Estimated by a model fitted to DFT

When the beryllium–silicon complex (Be$_{i}$–Si$_{Ga}$) in gallium nitride is calculated with surrogate hybrid DFT (HSE06), the binding energy (positive if they attract) (between neutral defects) is -0.2 eV.
When the nitrogen–boron complex (N$_{i}$–B$_{Hf}$) in baddeleyite-type hafnium oxide is calculated with estimated hybrid DFT (HSE06), the binding energy (positive if they attract) (B_Hf(+1) + N_i(+3) → B_Hf–N_i(+4)) is 3.05 eV.